a-SiO₂–TiO₂–Ga₂O₃ (71.8 mol% SiO₂, 25.6 mol% TiO₂, 2.6 mol% Ga₂O₃) / ML-r2SCAN meta-GGA (remark: a learned potential made the glass) / static relative permittivity εr 5.9
Mg solute in Cu at 600 K / ML-r2SCAN meta-GGA / segregation free energy at grain boundaries (ΔF_seg) -0.5 eV
orthorhombic YRuGa₄ (Pmma, no. 51) / ML-r2SCAN meta-GGA / plasma energy 3.5 eV
orthorhombic Y₃IrC₂(021) surface (Cmcm, no. 63) / ML-r2SCAN meta-GGA / γ_surf 1.3 J m⁻²
rhombohedral MgOsO₃ (R3̄, no. 148) / ML-r2SCAN+rVV10 / formation energy per atom -1.8 eV/atom
rhombohedral Ca₂Pd₃Fe (R3̄m, no. 166) / ML-r2SCAN meta-GGA / modulus of elasticity in shear 38 GPa
BSCCO-2212 (Sr₂CaBi₂Cu₂O₈) (Ccc2, no. 37), neutral oxygen-site vacancy, μ_O at the O-rich limit / ML-r2SCAN+U / ΔEf 2.0 eV
AgPd2NiS4 (R3m), neutral S vacancy, S-rich / ML-r2SCAN meta-GGA / ΔEf 1.5 eV